Estimated by a model fitted to DFT

KH (110) on top of BaSnO3 (100)
functional: ML-predicted r2SCAN+rVV10
work of separation: 2.04 J/m²

NiAl (110) on top of Mn2Au (001)
functional: ML-predicted r2SCAN+rVV10
work of separation: 2.84 J/m²